Estimates, from a fitted model

# ML-estimated linear thermal expansivity [ppm/K]
Al4Sn3O12 5.9
Ba2SnP2 14
V5S2 10
K3CuF5 24
HfZr2Al 9
Sr2IrHfO6 7.2
MoC [P-6m2] 4.7
SmLaS3 12
LaCr0.84Mg0.16O3 9
AlInTeO6 5.5
Li2NiF6 25
Cs0.85K0.15F [Fm-3m, no. 225] 33
Mg0.3Zn0.7Ag0.95O 15
BiNiTaO6 5.8
Sr6GeMoH2O6 14
Be2H6Ru 21